Estimated by a model fitted to DFT

According to ML-predicted HSE06, Ba on the Hf site next to Sr replacing a Hf atom in monoclinic HfO2 [P21/c] has a charge-neutral pair binding energy of 1.71 eV.